{"compound": "NaTaO3/PbZr0.25Ge0.75O3 on Sr0.5Pb0.5TiO3(001)", "method": "an ML model of a dielectric-dependent hybrid with spin–orbit coupling", "remark": "this method failed a lab check", "valence band offset ΔE_v (positive if lower in PbZr0.25Ge0.75O3) [eV]": -1.05}